Estimates, from a fitted model

Columns: ML-estimated Young modulus [GPa]; ML-estimated coefficient of linear thermal expansion [10⁻⁶/K]; ML-estimated ΔH_f [eV/atom]; ML-estimated atomic volume Ω [Å³]
calcium cadmium arsenide (Ca$_2$Cd$_{12}$As$_7$) [P$\bar{6}$] = 61 18.6 -0.31 23.8
Os-Zn compound OsZn$_3$ = 180 12.9 -0.05 13.99
Co$_8$Ge$_2$Cu$_3$ = 200 13.3 -0.08 11.62
Ta-Fe-Ru-Al compound Ta$_{0.54}$Fe$_{0.2775}$Ru$_{0.0925}$Al$_{0.09}$ = 260 7.7 -0.23 15.25
Nb-Ta-Fe-Al compound Nb$_{0.0495}$Ta$_{0.2805}$Fe$_{0.22}$Al$_{0.45}$ = 260 9.5 -0.37 14.79
lithium carbide (LiC$_8$) = 220 11.3 -0.01 8.68
platinum boride (Pt$_2$B) = 160 8.3 -0.21 12.77
K-Ga compound KGa$_{13}$ = 65 20.3 -0.09 20.2
ErVS$_{0.5}$O$_{3.5}$ = 130 7.1 -3.0 13.40
TaIn2SbO8 [P42/mnm] = 230 3.9 -2.2 11.99
Sr5Zn4Yb8S21 = 80 12.6 -2.0 22.3
Ti$_3$Si$_{0.51}$Ge$_{0.49}$C$_2$ = 320 9.3 -0.9 12.11
Tb2Si2Se7 = 54 10.5 -1.3 25.6
hafnium niobium indium nitride (Hf$_6$Nb$_4$In$_7$N$_3$) [Fm$\bar{3}$m] = 190 9.0 -0.72 17.68
titanium zirconium indium nitride (TiZrInN) = 210 9.2 -1.2 15.64
B$_2$C$_2$H = 120 19.6 -0.12 8.80